# Output of a DFT surrogate for known or invented materials

formula	space group	system	theory	result
SnGeS4(101) surface	I4_1/a	-	ML-RPBE	O adsorption energy (RPBE) 1.6 eV
V5RhGe2	P-4m2	(001) surface	an ML model of the study of adsorption in HSE06+D4 (starting from r²SCAN's structures)	energy of adsorption of hydrogen from D4-corrected HSE06 -1.2 eV
PrFe4B4(110) surface	P4_2/n	-	ML-RPBE	H adsorption energy (RPBE) -0.7 eV
YTiNbO6	Pna21	(010) surface	an ML model of the study of adsorption in HSE06 (starting from r²SCAN's structures)	E_ads of H2O (HSE06) -1.0 eV